Estimates, from a fitted model

Each compound, then its ML-estimated band gap [electron volts]
Al4SnO7 | 4.94
DyRbSe2 [R-3m] | 3.06
ZnSm2O4 | 4.31
Sc1.99Sm0.01S3 | 2.16
Te2As2O9 | 3.93
Na2Cd0.98Zn0.02Ge2Se6 | 2.35
Mn2Bi2Ba2O12Te | 1.92
In4Cd3Mg2P4Se5 | 1.80